Formula, Space group, Case, Functional, Remark, Result
ScSe, #62, -, ML-r²SCAN+D4, -, incompressibility 81 GPa
"LaAlxLu1−xO3 (x = 0.75)–PbHfxTi1−xO3 (x = 0.75) heterointerface, strained to BaZrO3 (001)", -, -, an ML model of a dielectric-dependent hybrid + spin-orbit coupling, this method failed a lab check, conduction band offset ΔE_c (positive if lower in LaAl0.75Lu0.25O3) -1.8 eV
As2Rb2Si, #72, for T = 300 K, ML-r²SCAN+rVV10, -, lattice thermal conductivity κ_l in the absence of isotopic disorder 1.5 W/m-K
ZrSn on amorphous Al2O3, -, -, ML-r²SCAN, a learned potential made the glass; this method failed a lab check, effective metal work function 3.9 eV
amorphous Nb72Al24La4 oxide, -, -, ML-r²SCAN, a learned potential made the glass, ε_s 18
"amorphous nickel-niobium-silicon (68 at.% Ni, 14 at.% Nb and 18 at.% Si)", -, -, ML-r²SCAN, a learned potential made the glass, mass density ρ_m 8.2 g cm⁻³
AlAsLiPSe6, #5, -, "ML-r²SCAN+rVV10, without spin-orbit coupling, averaged at 300 K, over all directions", -, mean hole effective mass m_h* 1.2 m0
LiNbO3, #148, for T = 300 K, ML-r²SCAN+U, -, lattice thermal conductivity κ_l in the absence of isotopic disorder 3.0 W/m-K
Au12La13Zn8, #25, -, ML-r²SCAN, -, heat of formation -0.7 eV atom⁻¹
CsLuS2, P63/mmc, -, ML-r²SCAN, -, shear modulus 29 GPa
cubic TiPtGe (110) grown on orthorhombic Rh2O3 (001), -, -, ML-r²SCAN+rVV10, this method failed a lab check, interfacial work of separation 3.6 J m⁻²
monolayer WSSe (S side down) on Zn(0001), -, -, ML-r²SCAN+rVV10 with HSE06 band edges, this method failed a lab check, electron barrier height 0.4 eV